interface between La2Sn5 and InP(100)
functional: ML-r2SCAN meta-GGA
interface energy: -0.07 J/m^2

RuY3O6 in No. 148, calculated at 300 K
functional: ML-r2SCAN meta-GGA
isotopically pure lattice thermal conductivity: 8.0 W m-1 K-1